Approximate values: calculated results with some random noise added.

For F migration by the interstitial mechanism in SiO2 (P3221, α-quartz, charge -1), the E_m along [0 0 1] expected from approximate r2SCAN meta-GGA is about 0.16 eV.
Checked the approximate r2SCAN meta-GGA migration barrier in all three dimensions for Bi migration by the vacancy mechanism in C (Fd-3m, diamond-cubic, on C's site, paired with a vacancy of C, charge -1) (remark: r2SCAN's barrier changed by -0.99 eV from the smaller supercell to the larger, so it may not be converged in the cell's size) and got about 10.5 eV.
Evaluating the migration barrier in the (0 1 0) plane for interstitial Sb (Sb_i) diffusion in orthorhombic YF3 (Pnma, #62, q = -1) (remark: The r2SCAN search in 64 sites also met a path whose top is at only about 0.5 eV; The lowest form's or the saddle's largest moves, in the smaller cell and then in HSE06, add up to over 0.8 Å, so HSE06's value is less sure) with approximate HSE06 hybrid DFT gives 0.84 eV.
Approximate r2SCAN meta-GGA | interstitial As (As_i) diffusion in corundum Al2O3 (R-3c, #167, q = -1) | migration barrier in all three dimensions | 1.55 eV
The table lists the approximate r2SCAN meta-GGA migration barrier in all three dimensions for interstitial Fe (Fe_i) diffusion in ZnTe (q = 0, unpaired electrons: 2) (remark: The search reached its limit of time before it had tried every likely hop, so a lower path is likelier than usual; By HSE06's final energies the form with 4 unpaired electrons is 0.06 eV lower, but its own barrier failed a test) as 0.53 eV.
Next is Mo migration by the interstitial mechanism in In2O3 (Ia-3, bixbyite, charge +3, unpaired electrons: 3) (remark: At the lowest form or the saddle a carrier is only weakly bound, and spreads over much of the supercell), where approximate HSE06 hybrid DFT puts the migration barrier in all three dimensions at about 2.57 eV.
Applied to interstitial Sb (Sb_i) diffusion in ZnTe (q = +1), approximate HSE06 hybrid DFT gives the migration barrier in all three dimensions as about 0.57 eV.
When V_Ta-mediated Re_Ta diffusion in bcc Ta (Im-3m, #229) is treated with approximate r2SCAN meta-GGA, the migration barrier in all three dimensions is about 2.2 eV.
Approximate HSE06 hybrid DFT | C migration by the interstitial mechanism in ZrSiO4 (I41/amd, zircon-type, charge -2) | E_m along [1 0 0] | 1.63 eV
Density functional theory with approximate HSE06 hybrid DFT puts the migration barrier in all three dimensions for B migration by the vacancy mechanism in Ge (Fd-3m, diamond-cubic, on Ge's site, paired with a vacancy of Ge, charge -1) (remark: At the lowest form or the saddle a carrier is only weakly bound, and spreads over much of the supercell) at about 2.68 eV.
The approximate r2SCAN meta-GGA prediction for the migration barrier in the (0 0 1) plane of interstitial As (As_i) diffusion in hexagonal BN (P63/mmc, #194, q = +1, unpaired electrons: 2) is 0.2 eV.
